Estimates for ideal, clean interfaces

formula, method, ideal work of separation [J/m²]
Pm3̄m AuZn(110)/R3̄m bismuth(0001) junction, ML-predicted r²SCAN+rVV10, 0.89
Fdd2 silver(III) oxide (010)/Fm3̄m cesium hexachloroplatinate (110) junction, ML-predicted r²SCAN+rVV10, 0.54